# Machine-learning estimates for real and hypothetical materials

Cr4SnSe8 [R-3m] was studied in ML-r2SCAN, where its plasma frequency equals 1.69 eV. tetragonal FeMoTa4 [P4/mmm, no. 123] was studied in ML-r2SCAN, where its plasma frequency equals 5.10 eV. Within ML-r2SCAN, rhombohedral AlCaGa2Pt4 [R-3m, no. 166] is found to have a plasma frequency of 5.52 eV. YTi16Al3As4N8 [Imm2] was studied in ML-r2SCAN, where its plasma frequency equals 2.14 eV.